| crystal | space group | case | theory | remark | result |
|---|---|---|---|---|---|
| In$_{0.3125}$Ga$_{0.6875}$As$_{0.375}$P$_{0.625}$/In$_{0.5}$Al$_{0.5}$As$_{0.375}$P$_{0.625}$ heterostructure, strained to GaAs (001) | - | - | ML-HSE06 with spin–orbit coupling | this method failed a lab check | valence-band edge of the first layer above that of the second layer 0.2 eV |
| La6MgGa2Ge3Rh10 | Pm | - | ML-r2SCAN | - | Drude plasma energy ħΩ_p 2.6 eV |
| Ba3B2S6 | C2/m | - | ML-HSE06 | - | predicted band gap 3.0 eV |
| Ga4AlN5 | I222 | - | ML-r2SCAN | - | shear modulus G 117 GPa |
| a-Se$_{0.62}$S$_{0.22}$Ge$_{0.16}$ | - | - | ML-r2SCAN | a learned potential made the glass | ε(0) 6.9 |
| strontium cerium thorium phosphide Sr$_{4}$CeTh$_{3}$P$_{8}$ | R$\bar{3}$m | P interstitial (P$_\text{i}$) | ML-r²SCAN+rVV10 with HSE06 band edges | further charges may be stable | E(−/0) - E$_{VBM}$ 0.7 eV |
| Ti4Ta2C3S3 | C2/c | - | ML-HSE06 | - | predicted band gap 0.0 eV |
| hafnium nitride Hf$_{3}$N$_{4}$ | I$\bar{4}$3d | H at an interstitial site (H$_\text{i}$) | ML-r²SCAN with HSE06 band edges | further charges may be stable | E(0/+) - E$_{VBM}$ 1.9 eV |
| LaMgAgAl | F-43m | - | ML-r2SCAN | - | enthalpy of formation -0.3 eV per atom |
| RuGa/AlGaN$_{2}$(10$\bar{1}$0) contact | - | - | ML-r²SCAN with HSE06 band edges | this method failed a lab check | electron barrier height 2.0 eV |
| Ag$_{2}$CdSnSe$_{2}$S$_{2}$(100) | C2 | from the bulk band edges | ML-HSE06 | - | ionization energy 5.7 eV |
| intermetallic YMg$_{2}$Pt$_{2}$ | Cmc2$_{1}$ | - | ML-HSE06 | - | predicted band gap 0.0 eV |